# Neural-network predictions for real and hypothetical materials

Cu2Ag3RhSe8 [R3m] / ML-DFT-r2SCAN / plasma frequency: 2.56 eV
ScTi4Mn2 [P4/m], point defect V(Mn) (q = 0), under manganese-rich conditions / ML-DFT-r2SCAN / defect formation energy: 1.56 eV